Estimated by a model fitted to DFT

estimated r2SCAN+rVV10 gives NbAs (001) on a ZrGe$_2$ (010) substrate a work of separation of 4.4 J/m². estimated r2SCAN+rVV10 gives ThNi$_2$ (0001) on a LaZn$_5$ (0001) substrate a work of separation of 3.67 J/m². estimated r2SCAN+rVV10 gives ScRh$_3$ (111) on an AgLaOS (001) substrate (remark: this method failed a lab check: work of separation) a work of separation of 2.05 J/m². estimated r2SCAN+rVV10 gives Mo$_3$Ge (111) on a MnPS$_3$ (001) substrate (remark: this method failed a lab check: work of separation) a work of separation of 2 J/m². estimated r2SCAN+rVV10 gives Im-3m K(100) on P-3m1 MgI2(0001) (remark: this method failed a lab check: work of separation) a work of separation of 0.18 J/m². estimated r2SCAN+rVV10 gives MoC (10$\bar{1}$0) on a Hf$_5$Te$_4$ (100) substrate a work of separation of 1.57 J/m². estimated r2SCAN+rVV10 predicts that Co$_2$Si (100) on an YZn (110) substrate has a work of separation of 4.19 J/m². estimated r2SCAN+rVV10 gives an Ir (001)/thortveitite-type Sc$_2$Si$_2$O$_7$ (110) stack (remark: this method failed a lab check: a work of adhesion's change between two substrates) a work of separation of 1.18 J/m².